Crystal & Space group & System & Theory & Remark & Result \\
\hline
BiSiO$_{4}$ & C2/c, monoclinic & - & ML-r2SCAN meta-GGA & - & estimated E$_{g}$ 1.30 eV \\
AlTi$_{4}$N$_{3}$(0001) [P6$_{3}$/mmc]/TaON(100) [P2$_{1}$/c] interface & - & - & ML-r2SCAN+rVV10 & this method failed a lab check & work per unit area to separate the interface into two free surfaces 3.76 J/m² \\
C$_{12}$H$_{18}$O$_{2}$S & P-1, triclinic & - & ML-r2SCAN+rVV10 & without LO-TO splitting & highest phonon wavenumber at q = 0 (without LO–TO splitting) 3175 cm-1 \\
Ba$_{4}$ZrAs$_{4}$ & P4$_{2}$/nmc, tetragonal & (001) surface & an ML model of the study of adsorption in HSE06 (starting from r2SCAN's structures) & - & CO adsorption energy (HSE06) -0.43 eV \\
Mg$_{2}$Pt$_{7}$Au & P4/mmm, tetragonal & - & ML-r2SCAN meta-GGA & - & estimated E$_{g}$ 0.00 eV \\
Sr5Mn2V4Fe3Mo6O40 & P1 & - & ML-r2SCAN+U & - & CBM effective mass 18.1 m_e \\
Ge$_{6}$Sb$_{3}$At$_{2}$I & P6$_{3}$mc, hexagonal & - & ML-HSE06 hybrid DFT & - & estimated E$_{g}$ 0.54 eV \\
junction between β-In$_{0.5}$Al$_{0.5}$GaO$_{3}$ and β-AlGa$_{0.5}$In$_{0.5}$O$_{3}$ on β-Ga$_{2}$O$_{3}$(001) & - & - & an ML model of a dielectric-dependent hybrid+SOC & this method failed a lab check & VBM of β-Al$_{0.5}$In$_{0.5}$GaO$_{3}$ relative to β-AlIn$_{0.5}$Ga$_{0.5}$O$_{3}$ 0.20 eV \\
KGeTe$_{2}$ & P2$_{1}$/c, monoclinic & (011) surface & ML-r2SCAN+rVV10 & - & E$_{vac}$ − E$_{VBM}$ 4.17 eV \\
In0.375Ga0.625As/In0.875Ga0.125As0.8125P0.1875 on InP(001) & - & - & ML-HSE06+SOC & this method failed a lab check & VBM of In$_{0.375}$Ga$_{0.625}$As relative to In$_{0.875}$Ga$_{0.125}$As$_{0.8125}$P$_{0.1875}$ 0.03 eV \\
ZrSi$_{2}$/ZnO(0001) metal-semiconductor junction & - & - & ML-r2SCAN meta-GGA & - & interface energy per unit area -3.00 J/m² \\
KAg$_{3}$TiS$_{4}$ & P-43m, cubic & - & ML-GW (G0W0 from r2SCAN) & - & estimated E$_{g}$ 2.70 eV \\
Cu$_{2}$BaGeS$_{4}$ & Pmn2$_{1}$, orthorhombic & - & ML-r2SCANh & - & ε(0) 9.9 \\
SrGaAsO & P6$_{3}$mc, hexagonal & - & ML-r2SCAN meta-GGA & - & estimated E$_{g}$ 1.81 eV \\
NdTiO$_{3}$ & Pnma, orthorhombic & (101) surface, from the bulk band edges & ML-r2SCAN+U & 4f levels left out & E$_{vac}$ − E$_{VBM}$ 2.89 eV \\
silicon germanium oxide glass (Ge/(Si+Ge) = 0.18) & - & - & ML-r2SCAN+rVV10 & a learned potential made the glass & formation energy per atom (E$_{form}$) -2.74 eV/atom \\